Machine-learning estimates for possibly hypothetical materials (not first-principles results).

Q: What does ML-HSE give for the (100) face of RbTlWS4 in P21/m (from the bulk band edges)?
A: The ionization potential (IP) is 5.93 eV.

Q: What does ML-r²SCAN give for the (111) face of CuGeF6 in Fm-3m (from the bulk band edges)?
A: The ionization potential (IP) is 8.67 eV.

Task: estimate the ML-r²SCAN result for the (21-1) surface of ErPtF7 in P21/c (from the bulk band edges) (remark: 4f levels left out).
Answer: ionization potential (IP) 9.05 eV

Q: What does ML-HSE give for the (010) surface of Ba2Zn2Cd5SO12 in P2/m (from the bulk band edges)?
A: The ionization potential (IP) is 5.82 eV.

Task: estimate the ML-HSE result for the (1-20) face of Ca4Sn3Te2Pb2Se7 in P-1 (from the bulk band edges).
Answer: ionization potential (IP) 4.33 eV

Task: estimate the ML-r2SCAN+rVV10 result for the (100) surface of Sn5Te4Se in Imm2 (from the bulk band edges).
Answer: ionization potential (IP) 4.05 eV

Task: estimate the ML-r²SCAN result for the (131) face of Na4MgBe3B4O12 in C2/m (from the bulk band edges).
Answer: ionization potential (IP) 6.08 eV

Q: What does ML-HSE give for the (110) face of RbLi(NO3)2 in C2/c (from the bulk band edges)?
A: The ionization potential (IP) is 7.91 eV.

Task: estimate the ML-r²SCAN result for the (130) face of MgPa2N4 in Cmcm (from the bulk band edges).
Answer: ionization potential (IP) 3.78 eV

Q: What does ML-HSE give for the (0001) surface of TlCeTe2 in R-3m (from the bulk band edges)?
A: The ionization potential (IP) is 3.95 eV.

Q: What does ML-r²SCAN give for the (110) face of bismuth orthoborate in Cmcm (from the bulk band edges)?
A: The ionization potential (IP) is 5.86 eV.

Q: What does ML-r2SCAN+rVV10 give for the (11-20) face of Ba4SeS3 in R3m (from the bulk band edges)?
A: The ionization potential (IP) is 4.63 eV.

Task: estimate the ML-HSE result for the (31-1) surface of Zn2Pt3O8 in C2/m (from the bulk band edges).
Answer: ionization potential (IP) 7.29 eV

Task: estimate the ML-r2SCAN+rVV10 result for the (10-10) face of Al2GeSe in P-31c (from the bulk band edges).
Answer: ionization potential (IP) 5.02 eV

Task: estimate the ML-HSE result for the (10-1) surface of LiBaBO3 in P21/c (from the bulk band edges).
Answer: ionization potential (IP) 5.45 eV

Q: What does ML-r²SCAN give for the (2-1-13) face of CaZn2TeO6 in R3 (from the bulk band edges)?
A: The ionization potential (IP) is 6.94 eV.

Q: What does ML-HSE give for the (001) face of niobium oxide trifluoride in P21/c (from the bulk band edges)?
A: The ionization potential (IP) is 11.33 eV.

Task: estimate the ML-HSE result for the (11-29) face of rubidium magnesium trifluoride in R3 (from the bulk band edges).
Answer: ionization potential (IP) 9.47 eV

Task: estimate the ML-HSE result for the (310) face of FrP2IO8 in C2/m (from the bulk band edges).
Answer: ionization potential (IP) 8.16 eV

Q: What does ML-HSE give for the (010) surface of TlGeSe3 in P21/c (from the bulk band edges)?
A: The ionization potential (IP) is 5.73 eV.

Q: What does ML-r2SCAN+rVV10 give for the (20-1) face of SbS2 in C2/m (from the bulk band edges)?
A: The ionization potential (IP) is 5.22 eV.

Q: What does ML-HSE give for the (113) surface of K2VSe2ICl2O9 in P-4 (from the bulk band edges)?
A: The ionization potential (IP) is 7.20 eV.

Q: What does ML-r²SCAN give for the (-111) surface of Ag5Au3S4 in P1 (from the bulk band edges)?
A: The ionization potential (IP) is 5.79 eV.

Task: estimate the ML-HSE result for the (103) face of CaLaON in Pmma (from the bulk band edges).
Answer: ionization potential (IP) 2.90 eV